{"formula": "CaMg2Bi2 (10-11) contacted by CuAu (101)", "xc": "ML-r2SCAN+rVV10 with HSE06 band edges", "remark": "this method failed a lab check", "electron injection barrier [eV]": 0.7}
{"formula": "MgAs4 (103) contacted by Ag (100)", "xc": "ML-r2SCAN+rVV10 with HSE06 band edges", "remark": "this method failed a lab check", "electron injection barrier [eV]": 0.7}
{"formula": "CaAgP (10-10) contacted by Au (111)", "xc": "ML-r2SCAN+rVV10 with HSE06 band edges", "remark": "this method failed a lab check", "electron injection barrier [eV]": 0.2}
{"formula": "SiC (110) [F-43m] contacted by ZrRu (110)", "xc": "ML-r2SCAN+rVV10 with HSE06 band edges", "remark": "this method failed a lab check", "electron injection barrier [eV]": 0.5}
{"formula": "Sr2TiO4 (001) contacted by Au (110)", "xc": "ML-r2SCAN+rVV10 with HSE06 band edges", "remark": "this method failed a lab check", "electron injection barrier [eV]": 1.3}
{"formula": "P63/mmc Be(0001) on F-43m ErNiSb(110)", "xc": "ML-r2SCAN+rVV10 with HSE06 band edges", "remark": "this method failed a lab check; 4f levels left out", "electron injection barrier [eV]": 0.0}
{"formula": "Cmcm ZrSi(010) on I-42d CuAlS2(110)", "xc": "ML-r2SCAN+rVV10 with HSE06 band edges", "remark": "this method failed a lab check", "electron injection barrier [eV]": 1.6}
{"formula": "LuVO4 (110) contacted by Zr9S2 (001)", "xc": "ML-r2SCAN+rVV10 with HSE06 band edges", "remark": "this method failed a lab check", "electron injection barrier [eV]": 0.4}
{"formula": "I4/mmm In(110) on Pna21 MgGeN2(010), fit 2", "xc": "ML-r2SCAN+rVV10 with HSE06 band edges", "remark": "this method failed a lab check", "electron injection barrier [eV]": 1.7}
{"formula": "Cmcm BaPd(010) on R-3m LiRhO2(0001)", "xc": "ML-r2SCAN+rVV10 with HSE06 band edges", "remark": "this method failed a lab check", "electron injection barrier [eV]": 0.6}
{"formula": "P63/mmc Mg(10-11) on Pnma BaI2(001)", "xc": "ML-r2SCAN+rVV10 with HSE06 band edges", "remark": "this method failed a lab check", "electron injection barrier [eV]": 1.1}
{"formula": "BeS (111)B contacted by Nb (110)", "xc": "ML-r2SCAN+rVV10 with HSE06 band edges", "remark": "this method failed a lab check", "electron injection barrier [eV]": 1.4}